Estimates from a network trained on simulations (not simulated directly)

InP0.625Sb0.375/CdTe on Hg0.625Mg0.375Te(001)
functional: ML-HSE06 with spin–orbit coupling
remark: this method failed a lab check
valence band discontinuity ΔEv (positive if higher in the first layer): 0.44 eV

Si0.375Ge0.625/Si0.25Ge0.75 interface on Si(001)
functional: ML-HSE06 with spin–orbit coupling
remark: this method failed a lab check
valence band discontinuity ΔEv (positive if higher in the first layer): -0.13 eV